Properties predicted by machine learning:

When trigonal ScTa$_3$C$_2$As$_2$ (P3m1) is calculated with ML-r2SCAN, the average imaginary part of the interband relative permittivity (800–2500 nm) is 34.9. When orthorhombic Au$_3$Cu$_4$Ga$_6$Zr$_4$N$_5$ (Cmmm) is calculated with ML-r2SCAN, the average imaginary part of the interband relative permittivity (800–2500 nm) is 32.8. When orthorhombic In$_2$Au$_3$Sb (Immm) is calculated with ML-r2SCAN, the average imaginary part of the interband relative permittivity (800–2500 nm) is 56.3. We ran ML-r2SCAN on tetragonal Rh$_{12}$Sc$_2$Si$_7$ (P4/nmm) and found that its average imaginary part of the interband relative permittivity (800–2500 nm) is 41.5. When monoclinic Sn$_2$AgLa$_2$ (C2/m) is calculated with ML-r2SCAN, the average imaginary part of the interband relative permittivity (800–2500 nm) is 23.0. We ran ML-r2SCAN on rhombohedral Pd$_3$Cu$_3$Te$_8$ (R$\bar{3}$m) and found that its average imaginary part of the interband relative permittivity (800–2500 nm) is 43.8. When rhombohedral ZrPtPd$_2$Ca$_4$ (R$\bar{3}$m) is calculated with ML-r2SCAN, the average imaginary part of the interband relative permittivity (800–2500 nm) is 39.8. We ran ML-r2SCAN on monoclinic Zn$_7$Pt$_4$La$_3$ (C2/m) and found that its average imaginary part of the interband relative permittivity (800–2500 nm) is 47.5. We ran ML-r2SCAN on monoclinic Zn$_2$Y$_6$Te$_3$ (C2/m) and found that its average imaginary part of the interband relative permittivity (800–2500 nm) is 25.2. We ran ML-r2SCAN on tetragonal CrRuIn$_2$Mg (P4/mmm) and found that its average imaginary part of the interband relative permittivity (800–2500 nm) is 17.4. When TaFeGeS5 (P3m1) is calculated with ML-r²SCAN+rVV10, the average imaginary part of the interband relative permittivity (800–2500 nm) is 7.2. When Hf7Sc7Pb6C4 (P6/mmm) is calculated with ML-r2SCAN, the average imaginary part of the interband relative permittivity (800–2500 nm) is 24.4. We ran ML-r2SCAN on orthorhombic Au$_5$Pm$_3$ (Cmcm) and found that its average imaginary part of the interband relative permittivity (800–2500 nm) is 43.3. We ran ML-r2SCAN on hexagonal InPtWY (P$\bar{6}$m2) and found that its average imaginary part of the interband relative permittivity (800–2500 nm) is 33.2. When orthorhombic Nb$_{16}$SiGe$_7$Pd$_{16}$ (Cmmm) is calculated with ML-r2SCAN, the average imaginary part of the interband relative permittivity (800–2500 nm) is 46.0. We ran ML-r2SCAN on Rh2GeGa (P4/mmm) and found that its average imaginary part of the interband relative permittivity (800–2500 nm) is 22.6. We ran ML-r2SCAN on tetragonal PtLa$_2$CaBa (P4/mmm) and found that its average imaginary part of the interband relative permittivity (800–2500 nm) is 29.3. When Mo2Mg9Al3 (P-3m1) is calculated with ML-r2SCAN, the average imaginary part of the interband relative permittivity (800–2500 nm) is 26.5. We ran ML-r2SCAN on orthorhombic ordered Hf$_{1.5}$Zr$_{2.5}$As (Ibam) and found that its average imaginary part of the interband relative permittivity (800–2500 nm) is 44.2. When tetragonal ZnCo$_4$Y$_2$C$_3$ (P$\bar{4}$m2) is calculated with ML-r2SCAN, the average imaginary part of the interband relative permittivity (800–2500 nm) is 33.3. We ran ML-r2SCAN on SbOs2Al10 (Cmcm) and found that its average imaginary part of the interband relative permittivity (800–2500 nm) is 28.9. We ran ML-r2SCAN on Ti12Pt3Ni (Pmmm) and found that its average imaginary part of the interband relative permittivity (800–2500 nm) is 53.4. When orthorhombic Bi$_3$SnCa (Pmn2$_1$) is calculated with ML-r²SCAN+rVV10, the average imaginary part of the interband relative permittivity (800–2500 nm) is 50.6. When tetragonal W$_6$Sn$_8$Ni$_4$MgBa$_4$ (P4/mmm) is calculated with ML-r2SCAN, the average imaginary part of the interband relative permittivity (800–2500 nm) is 24.5. When hexagonal AgCaAs (P$\bar{6}$2m) is calculated with ML-r2SCAN, the average imaginary part of the interband relative permittivity (800–2500 nm) is 3.8. When Sc3Pt7Al2 (R-3m) is calculated with ML-r2SCAN, the average imaginary part of the interband relative permittivity (800–2500 nm) is 43.7. We ran ML-r2SCAN on Sr2Pt4GeAs3 (P-4m2) and found that its average imaginary part of the interband relative permittivity (800–2500 nm) is 27.5. We ran ML-r2SCAN on LaCu4Sb8 (I4/mmm) and found that its average imaginary part of the interband relative permittivity (800–2500 nm) is 60.2. We ran ML-r2SCAN on orthorhombic Ga$_3$MgLa$_4$ (Pmm2) and found that its average imaginary part of the interband relative permittivity (800–2500 nm) is 34.1. We ran ML-r2SCAN on cubic Ge$_3$B$_2$Al$_3$ (Fm$\bar{3}$m) and found that its average imaginary part of the interband relative permittivity (800–2500 nm) is 27.2. When monoclinic Mn$_6$O$_5$ (C2/m) is calculated with ML-r2SCAN, the average imaginary part of the interband relative permittivity (800–2500 nm) is 12.7. We ran ML-r²SCAN+rVV10 on tetragonal La$_6$Te$_2$WO$_3$ (I$\bar{4}$m2) and found that its average imaginary part of the interband relative permittivity (800–2500 nm) is 16.7.